Surrogate-model predictions

At the ML-HSE06 level, interstitial O neighboring a S dopant on an O site in hafnium zirconate in Pc, no. 7 (ordered alloy) shows a pairing energy for neutral defects (positive if bound) of 1.75 eV.
According to estimated HSE06, Hf on Sc's site next to interstitial Be in cubic Sc2O3 in Ia-3 has a pairing energy for Hf_{Sc}⁻ + Be_{i}⁰ ⇌ (Hf_{Sc}–Be_{i})⁻ (positive if bound) of 0.63 eV.
At the surrogate HSE06 level, interstitial K neighboring interstitial F in 4H-carborundum in P6_3mc, no. 186 shows a pairing energy for F_{i}⁺ + K_{i}⁺ ⇌ (F_{i}–K_{i})²⁺ (positive if bound) of 0.12 eV.
According to ML-estimated HSE06, a Nb dopant on a Hf site neighboring an I dopant on an O site in monoclinic hafnium(IV) oxide in P2_1/c, no. 14 has a pairing energy for I_{O}³⁺ + Nb_{Hf}⁺ ⇌ (I_{O}–Nb_{Hf})⁴⁺ (positive if bound) of -0.34 eV.